Estimates, from a fitted model

ML-estimated linear thermal expansion coefficient [10⁻⁶/K]
Li$_{0.6}$Mg$_{0.4}$ is 38.8
V$_{0.95}$Ti$_{0.05}$ is 8.3
KHfAsO5 is 8.8
O6 S1 Sc2 is 7.8
Co1 Mo3 S7 is 10.5
Zn$_{0.06}$Ni$_{0.94}$O is 11.3
Sn(WO4)2 is -6.0
Fe2 Ir2 O7 is 5.6